Machine-learning estimates:

* YNi₄O₈ in Imm2, orthorhombic: ML-r2SCAN+U E_f -1.43 eV atom⁻¹